# A fitted model's guesses for materials that may not exist (not simulated directly)

Q: What does ML-r²SCAN give for Pt3V on a HfSiO4 substrate, with 7 O/nm² at the interface (remark: a learned potential made the glass; this method failed a lab check)?
A: The Φm,eff is 6.2 eV.